Surrogate-model predictions

- Pm-3m CoGa(111) on F-43m BeTe(111)A: ML-r2SCAN+rVV10 (remark: this method failed a lab check: work of separation) work of separation 2.26 J/m²
- P21/m TaSe3(001) on Cmc21 BaMgF4(010): ML-r2SCAN+rVV10 (remark: this method failed a lab check: work of separation) work of separation 0.23 J/m²